Estimates, from a fitted model

For each compound: ML-estimated static dielectric constant; ML-estimated ΔH_f [eV/atom]; ML-estimated tensile modulus [GPa]
MgScBS₄: 11.8 -1.43 77
KMgO₄P: 6.5 -2.87 74
Y₀.₀₂Cr₀.₉₈O: 15.8 -1.98 167
SnAsO(PO₄) (P1̄): 13.4 -1.90 50.1
La₂Se₇Cl₂O₁₇: 11.9 -1.53 48.1
InCu₃(OH)₆Cl₃: 6.9 -1.09 55
CaMn₃Ge₃Se₉: 12.2 -0.75 49.4
YbMoO₄Cl₀.₉₈Br₀.₀₂: 9.9 -2.62 79
Co0.91Zn0.09O: 15.6 -1.32 171
MgTiTa2O8 (P2/c): 23.8 -3.18 220
Pr2ScTaO7: 26.7 -3.67 210
TbCo2O5: 14.2 -2.09 201
Sc2C2N4O: 11.1 -1.30 100
Cs₂Be₂Ge₂O₇: 6.8 -2.39 85
Bi₅Ir₃CoO₁₅: 28.7 -1.13 111
La₂O₂.₉₅Ge₀.₀₅: 23.7 -3.71 119
PbIrS₄: 22.5 -0.41 83
ErTiPO₆ (Pbcn): 15.2 -3.26 174
Li₃Ti₂Tl₄F₁₅: 20.1 -2.91 37.6
GeC: 10.1 0.12 368
BaZrHf3O9: 21.1 -3.81 232
Sc₀.₇In₀.₃N: 41.9 -1.49 316
LiBa₀.₈₆Zn₀.₁₄PO₄: 8.8 -2.96 85
TiNbAlO₆: 25.6 -3.17 276